Estimates for ideal, clean interfaces

Compound & Theory & Remark & Interface separation energy [J/m²] \\
\hline
Ac (111) [Fm$\bar{3}$m]/ZrSe$_2$ (0001) [P$\bar{3}$m1] & estimated r²SCAN+rVV10 & this method failed a lab check: work of separation & 1.69 \\
BiOCl (001) [P4/nmm]/Ca$_3$WO$_6$ (10$\bar{1}$) [P2$_1$/c] & estimated r²SCAN+rVV10 & - & 0.68 \\
YB$_2$ (10$\bar{1}$1) [P6/mmm]/CdTe (100) [F$\bar{4}$3m] & estimated r²SCAN+rVV10 & this method failed a lab check: work of separation & 1.29 \\
Ru (10$\bar{1}$0) [P6$_3$/mmc]/AlP (100) [F$\bar{4}$3m] & estimated r²SCAN+rVV10 & this method failed a lab check: work of separation & 3.37 \\
Mo$_2$B (001) [I4/mcm]/NbGa$_3$ (001) [I4/mmm] & estimated r²SCAN+rVV10 & - & 4.98 \\
MgTe (11$\bar{2}$0) [P6$_3$mc]/WO$_3$ (001) [P4/nmm] & estimated r²SCAN+rVV10 & - & 0.9 \\
Nb$_3$Sn (111) [Pm$\bar{3}$n]/BaMg$_2$Sb$_2$ (0001) [P$\bar{3}$m1] & estimated r²SCAN+rVV10 & this method failed a lab check: work of separation & 1.79 \\
TiB (101) [Pnma]/MoP$_2$ (111) [Cmc2$_1$] & estimated r²SCAN+rVV10 & - & 4.36 \\